# Surrogate-model predictions for real and hypothetical materials

crystal	symmetry	case	theory	remark	result
a-Si0.77Ba0.1Al0.08Zr0.05O1.495N0.243	-	-	ML-r²SCAN+rVV10	a learned potential made the glass	formation energy -2.77 eV/atom
amorphous B0.9Zn0.1O1.45 on Ga2AsP	-	-	ML-r²SCAN with hybrid band edges	a learned potential made the glass; this method failed a lab check	electron barrier 3.30 eV
ZnAl2O4	Fd-3m	-	ML-r²SCAN and HSE06	-	electronic permittivity 3.12
a-As58Ge19Se23	-	-	ML-r²SCAN+rVV10	a learned potential made the glass	Young's modulus 28.6 GPa
Ba2WO4(O2)	P21/c	(11-2) surface	ML-r²SCAN+D4	-	ionization potential 5.78 eV
CoAl(110)–Sb2O3(100) interface	-	-	ML-r²SCAN+rVV10 with HSE06 band edges	-	electron barrier 1.22 eV
ZnGa4As4S	R3m	substitutional Ge on the As site	ML-HSE06	further charges may be stable	transition level above valence band (0/-1) 0.05 eV
C9H9N3O5	P-1	-	ML-r2SCAN	without LO-TO splitting	top optical phonon 3320 cm⁻¹
ordered Ba0.5Ca0.5LuOF3	P4mm	-	ML-r²SCAN, quasi-harmonic to first order	-	mean linear thermal expansion at 300 K by r2SCAN 15.9 10⁻⁶/K
BiSb7Te12	C2/m	substitutional Cs on the Bi site	ML-HSE06	further charges may be stable	transition level above valence band (0/-1) 0.00 eV
amorphous 84Sc2O3–9La2O3–7Bi2O3 (mol%)	-	-	ML-r²SCAN+rVV10	a learned potential made the glass	density 4.69 g/cm³
BaTh2CuAs3Se	C2	temperature: 300	ML-r2SCAN	-	mean lattice thermal conductivity with one isotope of each element at 300 K by the Boltzmann equation in r2SCAN 1.91 W/(m K)
amorphous 70.1HfO2–11.5La2O3–14.9BaO–3.4Al2O3 (mol%)	-	-	ML-r2SCAN	a learned potential made the glass	static dielectric constant 18.3
Ba2MgUO6 (010) surface	P21/c	from the bulk band edges	ML-HSE06	-	ionization potential 6.97 eV
TaN(110)–1L-HfSe2 interface	-	-	ML-r²SCAN+rVV10	-	unrelaxed work of separation 1.58 J/m²
PbZnI4	C2/m	-	ML-r²SCAN+rVV10	-	hole mass 1.01 m_e